Estimates from a network trained on simulations:

We ran ML-r²SCAN on an isolated Nb impurity in β-Ti and found that its solution energy relative to the elemental solute is 0.28 eV.
When a dilute Rh solute in Ru (P63/mmc) is calculated with ML-r²SCAN, the solution energy relative to the elemental solute is 0.04 eV.
When an isolated Cu impurity in Ag is calculated with ML-r²SCAN, the solution energy relative to the elemental solute is 0.42 eV.
We ran ML-r²SCAN on an isolated Zn impurity in Pt and found that its solution energy relative to the elemental solute is -1.56 eV.
We ran ML-r²SCAN on a dilute Pt solute in Ir (Fm-3m) and found that its solution energy relative to the elemental solute is 0.26 eV.
When an isolated Cr impurity in Mo is calculated with ML-r²SCAN, the solution energy relative to the elemental solute is 0.20 eV.
When a dilute As solute in Zr (P63/mmc) is calculated with ML-r²SCAN, the solution energy relative to the elemental solute is -1.45 eV.